Predictions of a model fitted to DFT for real and hypothetical materials (not first-principles results)

When amorphous Ti77Ni23 oxide is calculated with ML-DFT-r2SCAN (remark: a learned potential made the glass), the static dielectric constant is 28.2.
We ran ML-DFT-r2SCAN on melt-quenched amorphous ZnInSiOx (Zn:In:Si = 76:13:11) (remark: a learned potential made the glass) and found that its static dielectric constant is 11.9.
We ran ML-DFT-r2SCAN on melt-quenched amorphous La-Hf-O-N (cation ratio La:Hf = 96:4, N/(N+O) = 0.74) (remark: a learned potential made the glass) and found that its static dielectric constant is 28.1.
When melt-quenched amorphous titanium hafnium oxide (Hf/(Ti+Hf) = 0.2) is calculated with ML-DFT-r2SCAN (remark: a learned potential made the glass), the static dielectric constant is 28.4.
When melt-quenched amorphous Ga–Sb–Se (14 at.% Ga, 29 at.% Sb and 57 at.% Se) is calculated with ML-DFT-r2SCAN (remark: a learned potential made the glass), the static dielectric constant is 23.5.
When melt-quenched amorphous Sn–Ge–As (33 at.% Sn, 19 at.% Ge and 48 at.% As) is calculated with ML-DFT-r2SCAN (remark: a learned potential made the glass), the static dielectric constant is 26.6.
When melt-quenched amorphous Sn₀.₄₆Mg₀.₂₈Zn₀.₂₆Ox is calculated with ML-DFT-r2SCAN (remark: a learned potential made the glass), the static dielectric constant is 13.6.
When amorphous Sn50Si26W24 oxide is calculated with ML-DFT-r2SCAN (remark: a learned potential made the glass), the static dielectric constant is 9.9.
We ran ML-DFT-r2SCAN on amorphous Ge16Sn2Se82 (remark: a learned potential made the glass) and found that its static dielectric constant is 8.2.
When melt-quenched amorphous In₀.₄₄Al₀.₁₉Y₀.₁₉Mg₀.₁₈Ox is calculated with ML-DFT-r2SCAN (remark: a learned potential made the glass), the static dielectric constant is 14.4.
We ran ML-DFT-r2SCAN on amorphous Al58Zr20Fe15Si7 oxide (remark: a learned potential made the glass) and found that its static dielectric constant is 11.7.
We ran ML-DFT-r2SCAN on amorphous As37Al36Hf27 oxide (remark: a learned potential made the glass) and found that its static dielectric constant is 10.6.
We ran ML-DFT-r2SCAN on melt-quenched amorphous AlBiMgTaOx (Al:Bi:Mg:Ta = 83:8:5:4) (remark: a learned potential made the glass) and found that its static dielectric constant is 10.3.
We ran ML-DFT-r2SCAN on amorphous Hf45Ti43Zr8Al4 oxide (remark: a learned potential made the glass) and found that its static dielectric constant is 22.7.
When melt-quenched amorphous Si₀.₆B₀.₃₂Ba₀.₀₈Ox is calculated with ML-DFT-r2SCAN (remark: a learned potential made the glass), the static dielectric constant is 4.72.
When melt-quenched amorphous Zn₀.₅₁B₀.₃₄Si₀.₁₅Ox is calculated with ML-DFT-r2SCAN (remark: a learned potential made the glass), the static dielectric constant is 8.0.